According to ML-r2SCAN+U, PdIn<sub>3</sub>Mo<sub>2</sub>O<sub>12</sub> (Cmm2) has a shear modulus G of 75 GPa.
At the ML-r²SCAN level, Ti2InAu (P42/mmc) shows a shear modulus G of 58 GPa.
According to ML-r²SCAN, Sr<sub>8</sub>PtBi<sub>5</sub> (P-4m2) has a shear modulus G of 16.8 GPa.
At the ML-r2SCAN+rVV10 level, La<sub>5</sub>Pb<sub>2</sub>In<sub>2</sub> (Cmce) shows a shear modulus G of 18.2 GPa.
At the ML-r2SCAN+rVV10 level, Sc<sub>2</sub>F<sub>4</sub>N (R-3m) shows a shear modulus G of 46.2 GPa.
According to ML-r²SCAN, YNi<sub>2</sub>Al<sub>2</sub> (P4/nmm) has a shear modulus G of 31.0 GPa.
According to ML-r²SCAN, ScTi<sub>2</sub>As<sub>3</sub> (R-3m) has a shear modulus G of 71 GPa.
At the ML-r²SCAN level, ZrPd<sub>2</sub> (P3) shows a shear modulus G of 35.1 GPa.
At the ML-r²SCAN level, Mn<sub>3</sub>Co<sub>2</sub>PdAl<sub>3</sub> (P-62m) shows a shear modulus G of 69 GPa.
At the ML-r2SCAN+rVV10 level, SrLaKS<sub>3</sub> (C2/m) shows a shear modulus G of 28.3 GPa.
At the ML-r²SCAN level, Pd<sub>2</sub>SbAs<sub>2</sub>P (P2<sub>1</sub>) shows a shear modulus G of 57 GPa.
At the ML-r2SCAN+rVV10 level, Ca<sub>2</sub>InVN<sub>4</sub> (I-42m) shows a shear modulus G of 31.4 GPa.
At the ML-r²SCAN level, PdYCo<sub>2</sub>P<sub>2</sub> (P-3m1) shows a shear modulus G of 77 GPa.
At the ML-r²SCAN level, Tl<sub>9</sub>Si<sub>7</sub>BiMo<sub>10</sub>P<sub>7</sub> (Imm2) shows a shear modulus G of 31.8 GPa.
At the ML-r²SCAN level, Mn<sub>2</sub>Cu<sub>5</sub>Ge<sub>3</sub>Pt<sub>8</sub> (Amm2) shows a shear modulus G of 56 GPa.
At the ML-r2SCAN+rVV10 level, KOHgSn (P2<sub>1</sub>/m) shows a shear modulus G of 10.3 GPa.
At the ML-r2SCAN+rVV10 level, C<sub>20</sub>H<sub>40</sub>CrN<sub>4</sub>O<sub>12</sub> (P-1) shows a shear modulus G of 7.2 GPa.
According to ML-r²SCAN, TaOs3 (P63/mmc) has a shear modulus G of 139 GPa.
According to ML-r2SCAN+U, Fr<sub>2</sub>PuIn<sub>3</sub>Bi<sub>9</sub>O<sub>22</sub> (Pmma) has a shear modulus G of 33.6 GPa.
At the ML-r²SCAN level, ThIn<sub>6</sub> (P4/mmm) shows a shear modulus G of 18.6 GPa.
According to ML-r²SCAN, CePdCuSe<sub>3</sub> (P2<sub>1</sub>/m) has a shear modulus G of 23.0 GPa.
According to ML-r²SCAN, Ga<sub>7</sub>AlSb<sub>8</sub> (F-43m) has a shear modulus G of 34.5 GPa.
According to ML-r²SCAN, Th3TlC (Pm-3m) has a shear modulus G of 52 GPa.
According to ML-r²SCAN, Be3ZnHg2Se6 (Pmn21) has a shear modulus G of 31.1 GPa.
According to ML-r²SCAN, Ba<sub>2</sub>Ag<sub>2</sub>TeSF<sub>2</sub> (P4mm) has a shear modulus G of 23.6 GPa.
At the ML-r²SCAN level, Ta<sub>15</sub>V<sub>4</sub>Ru<sub>3</sub>Pt<sub>8</sub> (P4/mmm) shows a shear modulus G of 97 GPa.
At the ML-r2SCAN+rVV10 level, InGe6Te8 (R-3) shows a shear modulus G of 9.2 GPa.
At the ML-r2SCAN+U level, Mg<sub>2</sub>GaO<sub>4</sub> (Pnma) shows a shear modulus G of 55 GPa.
According to ML-r²SCAN, BiSbS<sub>4</sub> (Pnna) has a shear modulus G of 12.6 GPa.
According to ML-r²SCAN, SrLa<sub>2</sub>Ag<sub>6</sub> (P6/mmm) has a shear modulus G of 14.9 GPa.
According to ML-r²SCAN, Cu<sub>2</sub>AtI (I-42d) has a shear modulus G of 13.0 GPa.
At the ML-r²SCAN level, LaMg<sub>6</sub>Sn<sub>6</sub> (Immm) shows a shear modulus G of 21.5 GPa.